Approximate values from a learned model for possibly hypothetical materials (not calculations)

Task: estimate the ML-DFT (r2SCAN) result for ScRh on GaN(10-10).
Answer: interfacial energy per unit area (γ_int) 0.38 J/m^2

Task: estimate the ML-r2SCAN+rVV10 with HSE06 band edges result for monoclinic TaTe₂(20-1) on cubic CsPbF₃(100), coincidence cell 2 (remark: this method failed a lab check).
Answer: Schottky barrier Φ_n 2.70 eV

Q: What does ML-r2SCAN+rVV10 give for K₃SSe₂ (P-62m)?
A: The enthalpy of formation is -1.12 eV per atom.

Q: What does ML-DFT (r2SCAN) give for Al₃BIn₃ (P2₁3)?
A: The enthalpy of formation is 0.13 eV per atom.